These calculated values have been blurred a little, so none is exact

approximate HSE06 predicts that the Zn_Al-Zn_Al complex in α-Al2O3 (space group R-3c) has a pair binding energy for a Fermi level at the valence band's top of -0.33 eV.
approximate HSE06 gives a complex of Ga at a Si site and a S atom occupying an O site in α-quartz SiO2 a binding energy with the Fermi level at mid-gap of 0.73 eV.
approximate HSE06 gives the P_Si-V_C complex in 4H-SiC (space group P63mc) a binding energy of the pair in charge state +1 of 1.04 eV.
approximate HSE06 predicts that a single Al atom replacing Zn and a vacant In site side by side in crystalline InGaZnO4, with Ga and Zn ordered in rows (remark: Al_Zn–v_In can rearrange into a lower defect) has a binding energy (Fermi level at the conduction band's bottom) of 1.05 eV.
approximate HSE06 predicts that the Ge_Y substitutional defect and N at a site normally held by O side by side in cubic Y2O3 (space group Ia-3) has a binding energy (positive if they attract) (between neutral defects) of 3.19 eV.
approximate HSE06 gives a vacant O site beside an O vacancy in rutile TiO2 (remark: sensitive to the host's soft mode) a binding energy (positive if they attract) (Fermi level at the host's own trapped electron's level) of 0.33 eV.
approximate HSE06 predicts that the first-neighbour pair formed by a single Li atom replacing Be and the B_Be substitutional defect in wurtzite BeO (remark: some electrons of B_Be–Li_Be(-4) may be the host's own; B_Be–Li_Be(-4) may not be converged) has a binding energy (positive if they attract) (B_Be(-3) + Li_Be(-1) → B_Be–Li_Be(-4)) of -1.37 eV.
approximate HSE06 predicts that Mg on Hf's site next to Zr on Hf's site in baddeleyite-type HfO2 (remark: the host may rearrange around Mg_Hf–Zr_Hf(+1); a lower state of Mg_Hf–Zr_Hf(+1) may be missing; the host may rearrange around Mg_Hf(+1)) has an energy released by the reaction Mg_Hf(+1) + Zr_Hf(0) → Mg_Hf–Zr_Hf(+1) of 0.3 eV.